Neural-network predictions for materials that may not exist (not calculations).

We ran ML-r2SCAN on LaY5AlZn3Ir (space group C2/m) and found that its density of electronic states at ε_F is 0.656 per eV per atom.
When TiVRu (space group Pm) is calculated with ML-r2SCAN, the density of electronic states at ε_F is 0.484 per eV per atom.
When RhMg₄Ca₅ (space group P4/mmm) is calculated with ML-r2SCAN, the density of electronic states at ε_F is 0.72 per eV per atom.
We ran ML-r2SCAN on Ga₃Mn₇B₂N (space group P4/mmm) and found that its density of electronic states at ε_F is 0.397 per eV per atom.
When ZnFe₄Sc₅ (space group P4/mmm) is calculated with ML-r2SCAN, the density of electronic states at ε_F is 0.96 per eV per atom.
We ran ML-r2SCAN on RhMoTi (space group Cmcm) and found that its density of electronic states at ε_F is 0.611 per eV per atom.
When Ru₄SrSbP₂ (space group P4/mmm) is calculated with ML-r2SCAN, the density of electronic states at ε_F is 0.518 per eV per atom.
We ran ML-r2SCAN on Sr2RhAu (space group Amm2) and found that its density of electronic states at ε_F is 0.245 per eV per atom.
We ran ML-r2SCAN on Si₂Ag₃Pd₂ (space group I4/mmm) and found that its density of electronic states at ε_F is 0.295 per eV per atom.
We ran ML-r2SCAN on Ag₄NiS₈ (space group P6₃/mmc) and found that its density of electronic states at ε_F is 0.325 per eV per atom.
We ran ML-r2SCAN on RhPt₂Ir₆MoGa₄ (space group F-43m) and found that its density of electronic states at ε_F is 0.495 per eV per atom.
When Zn₈Nb₂₁Mn₃₂Ta₃ (space group P-3m1) is calculated with ML-r2SCAN, the density of electronic states at ε_F is 0.585 per eV per atom.
We ran ML-r2SCAN on V₂Ti (space group C2/m) and found that its density of electronic states at ε_F is 1.07 per eV per atom.
We ran ML-r2SCAN on GaCu (space group R-3m) and found that its density of electronic states at ε_F is 0.260 per eV per atom.
We ran ML-r2SCAN on Ni₉WSi₂ (space group P4/mmm) and found that its density of electronic states at ε_F is 0.74 per eV per atom.
We ran ML-r2SCAN on Cu₂Co₃ZnTi₃ (space group Cmce) and found that its density of electronic states at ε_F is 0.563 per eV per atom.
We ran ML-r2SCAN on Ga₃PdScLa₂Ge₂ (space group Amm2) and found that its density of electronic states at ε_F is 0.497 per eV per atom.
When Al₃Zn₅Sr₂ (space group Ibam) is calculated with ML-r2SCAN, the density of electronic states at ε_F is 0.408 per eV per atom.
When Ag₄Mg₃Sr₂ (space group P-3m1) is calculated with ML-r2SCAN, the density of electronic states at ε_F is 0.455 per eV per atom.
When Ti3IrCo8 (space group R3m) is calculated with ML-r2SCAN, the density of electronic states at ε_F is 0.86 per eV per atom.
When SnZnPtRh (space group F-43m) is calculated with ML-r2SCAN, the density of electronic states at ε_F is 0.570 per eV per atom.
When Zn₂PtNi₂ (space group C2/m) is calculated with ML-r2SCAN, the density of electronic states at ε_F is 0.607 per eV per atom.
When Ga₅Zn₂Ag₄ (space group Immm) is calculated with ML-r2SCAN, the density of electronic states at ε_F is 0.290 per eV per atom.
When Al₇Ni₄Zn₃ (space group C2/m) is calculated with ML-r2SCAN, the density of electronic states at ε_F is 0.272 per eV per atom.